Surrogate-model predictions

crystal & space group & system & method & remark & result \\
\hline
4H-SiC & P63mc & 1NN complex of substitutional Be on the Si site with a single Na interstitial & ML-HSE06 & shallow levels aren't counted & (0/-1) level measured from the valence band maximum 0.55 eV \\
InGaZnO4 & P2/m & Be on In's site next to W on In's site, an ordered alloy & ML-predicted HSE06 & shallow levels aren't counted & transition level above valence band (+2/+1) 2.45 eV \\
zinc-blende GaAs & - & Ag(Ga) diffusing via V(Ga) in charge state -5 & surrogate r2SCAN & - & migration energy 1.98 eV \\
hafnon, HfSiO4 & - & In_Hf-In_Si complex & ML-HSE06 & - & pair binding energy for a Fermi level at the conduction band's bottom -0.3 eV \\
m-HfO2 & - & I on O's site next to interstitial Cu & ML-predicted HSE06 & - & Fermi-level-dependent binding energy at the conduction band's bottom 0.8 eV \\
silicon & - & nearest-neighbor pair of palladium substituting for silicon and an Ag_Si substitution & surrogate HSE06 & shallow levels aren't counted & (+1/0) level measured from the valence band maximum 0.32 eV \\
orthorhombic Si2N2O & - & interstitial C atom paired with one Li atom in place of a host Si atom at nearest-neighbour distance & ML-estimated HSE06 & shallow levels aren't counted & ε(+1/0) − E_V 1.66 eV \\
bixbyite In2O3 & Ia-3 & manganese interstitial beside a fluorine atom occupying an oxygen site & ML-HSE06 & - & binding energy of the complex formed via F_O(+1) + Mn_i(+1) → F_O–Mn_i(+2) -0.3 eV \\
sphalerite ZnTe & - & Ti substituting for Zn beside C replacing a Te atom & ML-estimated HSE06 & shallow levels aren't counted & ε(-1/-2) referenced to the valence band edge 1.54 eV \\
rhombohedral LaAlO3 & - & Mn replacing an Al atom next to a Si_Al substitution & ML-HSE06 & shallow levels aren't counted & transition level above valence band (+3/+2) 0.66 eV \\
bulk 2H-MoS2 & - & nearest-neighbour pair of the N_S substitutional defect and a single Ca atom replacing Mo & ML-predicted HSE06 & shallow levels aren't counted & energy of the 0/-1 transition below the conduction band bottom 1.19 eV \\
ZrO2 & P42/nmc & interstitial K diffusion, tetragonal, charge +1 & ML-estimated r2SCAN & - & diffusion barrier 1.85 eV \\
wurtzite AlN & - & vanadium interstitial next to a sodium atom occupying an aluminum lattice site & surrogate HSE06 & - & binding energy (positive if they attract) (Na_Al(-1) + vanadium_i(+3) → Na_Al–vanadium_i(+2)) 2.91 eV \\
alpha-quartz SiO2 & P3221 & Sc in place of one Si atom next to a Fe interstitial & estimated HSE06 & - & complex binding energy, Sc_Si(-1) + Fe_i(+2) → Sc_Si–Fe_i(+1) 3.06 eV \\
α-Al2O3 & R-3c & vacancy left by a missing O atom next to Sc at a site normally held by Al & ML-estimated HSE06 & - & binding energy (positive if they attract) (Sc_Al(0) + v_O(0) → Sc_Al–v_O(0)) 0.56 eV \\
zinc-blende CdTe & - & -2 state of Hf_Cd with a neighbouring V_Cd & estimated HSE06 & - & migration barrier 1.44 eV \\